Values estimated by a neural network for real and hypothetical materials (not simulated directly)

melt-quenched amorphous HfO2-Lu2O3 (29.9 mol% Lu2O3, balance HfO2); ML-r2SCAN+rVV10 (remark: a learned potential made the glass); density (d): 9.40 g cm⁻³
melt-quenched amorphous As42Ge34Se20S4; ML-r2SCAN+rVV10 (remark: a learned potential made the glass); density (d): 4.75 g cm⁻³
melt-quenched amorphous In2O3-SnO2-SiO2-WO3 (31.6 mol% In2O3, 15.8 mol% SiO2 and 13.2 mol% WO3, balance SnO2); ML-r2SCAN+rVV10 (remark: a learned potential made the glass); density (d): 6.31 g cm⁻³
melt-quenched amorphous ZnO-SnO2-Al2O3 (36.7 mol% SnO2 and 11.1 mol% Al2O3, balance ZnO); ML-r2SCAN+rVV10 (remark: a learned potential made the glass); density (d): 5.59 g cm⁻³
melt-quenched amorphous In2O3-Ga2O3-SiO2 (25.9 mol% Ga2O3 and 21.4 mol% SiO2, balance In2O3); ML-r2SCAN+rVV10 (remark: a learned potential made the glass); density (d): 5.90 g cm⁻³
melt-quenched amorphous In0.84Hf0.11Si0.05O0.59N0.66; ML-r2SCAN+rVV10 (remark: a learned potential made the glass); density (d): 7.07 g cm⁻³
melt-quenched amorphous Nb2O5-TeO2-SiO2 (45.6 mol% TeO2 and 7.4 mol% SiO2, balance Nb2O5); ML-r2SCAN+rVV10 (remark: a learned potential made the glass); density (d): 4.57 g cm⁻³
amorphous Sc75Nb25 oxide; ML-r2SCAN+rVV10 (remark: a learned potential made the glass); density (d): 4.22 g cm⁻³
amorphous Sb35Te61Se4; ML-r2SCAN+rVV10 (remark: a learned potential made the glass); density (d): 5.85 g cm⁻³
melt-quenched amorphous Al0.58Hf0.42O1.47N0.16; ML-r2SCAN+rVV10 (remark: a learned potential made the glass); density (d): 6.40 g cm⁻³
amorphous B41Hf29Ti17Lu13 oxide; ML-r2SCAN+rVV10 (remark: a learned potential made the glass); density (d): 5.85 g cm⁻³
melt-quenched amorphous P2O5/Y2O3-doped SiO2 (5.5 mol% P2O5 and 3.8 mol% Y2O3); ML-r2SCAN+rVV10 (remark: a learned potential made the glass); density (d): 2.44 g cm⁻³
amorphous Mg57Al43 oxynitride with 52% N; ML-r2SCAN+rVV10 (remark: a learned potential made the glass); density (d): 2.90 g cm⁻³
melt-quenched amorphous Se60Ge35Sb5; ML-r2SCAN+rVV10 (remark: a learned potential made the glass); density (d): 4.53 g cm⁻³
amorphous B44Ge43P13 oxide; ML-r2SCAN+rVV10 (remark: a learned potential made the glass); density (d): 2.86 g cm⁻³
amorphous Al73Si18Co9 oxide; ML-r2SCAN+rVV10 (remark: a learned potential made the glass); density (d): 3.18 g cm⁻³
a-W69Si31; ML-DFT-r2SCAN (remark: a learned potential made the glass); density (d): 15.01 g cm⁻³
amorphous Al53Zr26Ca21 oxide; ML-r2SCAN+rVV10 (remark: a learned potential made the glass); density (d): 3.73 g cm⁻³
a-Cu70La18Ni12; ML-DFT-r2SCAN (remark: a learned potential made the glass); density (d): 7.96 g cm⁻³
melt-quenched amorphous Se56Ge23S21; ML-r2SCAN+rVV10 (remark: a learned potential made the glass); density (d): 3.68 g cm⁻³
melt-quenched amorphous La2O3-HfO2-SrO (27.9 mol% HfO2 and 17.1 mol% SrO, balance La2O3); ML-r2SCAN+rVV10 (remark: a learned potential made the glass); density (d): 6.56 g cm⁻³
melt-quenched amorphous Se77In23; ML-r2SCAN+rVV10 (remark: a learned potential made the glass); density (d): 5.01 g cm⁻³
melt-quenched amorphous HfO2-ZrO2-Lu2O3 (20.7 mol% ZrO2 and 8.7 mol% Lu2O3, balance HfO2); ML-r2SCAN+rVV10 (remark: a learned potential made the glass); density (d): 8.70 g cm⁻³
melt-quenched amorphous Nb2O5-WO3 (42.9 mol% Nb2O5, balance WO3); ML-r2SCAN+rVV10 (remark: a learned potential made the glass); density (d): 4.43 g cm⁻³